README: all listed values are machine-learned estimates of what the stated method would give and should not be cited as calculations or measurements. Some random noise has been added.

The value we adopt for the estimated r2SCAN segregation energy (final minus initial energy as the dopant leaves the semiconductor interior for the best interface site) of one H atom in an interstitial position at the junction of V (bcc) and SiGe(001) (remark: an idealized interface) is -1.7 eV.
Within the estimated r2SCAN approximation, the best-site segregation energy (interface minus semiconductor interior) for an interstitial F atom where ZrCr2 (relaxed from COD 1524738) meets Si(001) (remark: an idealized interface) takes the value -1.4 eV.
Result for Cr at an interstitial site placed at the NiGa-on-SiGe(001) interface (remark: an idealized interface), estimated r2SCAN level, interfacial dopant segregation energy: -2.8 eV.
System: Al occupying one Si site at the interface between TiAl2 and Si(001) (remark: an idealized interface); functional: estimated r2SCAN; best-site segregation energy (interface minus semiconductor interior): -1.2 eV.
Applied to one Sn atom in place of a host Si atom at the interface of SiGe(001) with an overlayer of CoSi2 (remark: an idealized interface), estimated r2SCAN gives the best-site segregation energy (interface minus semiconductor interior) as -0.2 eV.
[estimated r2SCAN] The segregation energy (final minus initial energy as the dopant leaves the semiconductor interior for the best interface site) for the TiAl2/Si(001) interface with one Cr atom in an interstitial position (remark: an idealized interface) is -2.1 eV.
We report the estimated r2SCAN interface segregation energy (lowest-energy interface site minus semiconductor bulk site) for substitutional Sb at the Ru (hcp)/Si(110) interface (remark: an idealized interface) as -1.6 eV.
The estimated r2SCAN value of the best-site segregation energy for interstitial O placed at the TaIr3 (relaxed from COD 1538001)-on-Si(001) interface (remark: an idealized interface) is about -0.7 eV.
System: the Ti_i defect at an interface site in the CuAl/Si(111) stack (remark: an idealized interface); functional: estimated r2SCAN; solute segregation energy (energy with the dopant at its preferred interface site less that with it in the semiconductor): -2.1 eV.
Here the segregation energy per atom (most stable interface position minus a position inside the semiconductor) for interstitial Nb located at the Si(001)/ZrVSi (relaxed from COD 9008332) boundary (remark: an idealized interface) is given by estimated r2SCAN as about -1.9 eV.
Estimated r2SCAN | the Te-on-Ge substitution at the interface between Hf2Si and Ge(001) (remark: an idealized interface) | dopant segregation energy (positive if the dopant prefers the semiconductor interior to every interface site) | -2.34 eV
Checked the estimated r2SCAN segregation energy for a single Pd interstitial in the interfacial region of Al/Si(111) (remark: an idealized interface) and got -2.66 eV.
The table lists the estimated r2SCAN interfacial segregation energy for Se on the Si sublattice placed at the YAs-on-Si(001) interface (remark: an idealized interface) as about -2.78 eV.
The estimated r2SCAN bulk-to-interface transfer energy (dopant energy at the best interface site minus that in the semiconductor) for P occupying one Si site located at the SiGe(001)/Pd3Pb boundary (remark: an idealized interface) is -1.1 eV.
In the case of Nb at an interstitial site at an interface site in the Ca5Ge3/SiGe(110) stack (remark: an idealized interface), the segregation energy from estimated r2SCAN is -1.08 eV.
The estimated r2SCAN number for the solute segregation energy (energy with the dopant at its preferred interface site less that with it in the semiconductor) of the Rh2Ge (Co2Si type)/Si(001) interface with one Ga atom in place of a host Si atom (remark: an idealized interface) is -0.4 eV.
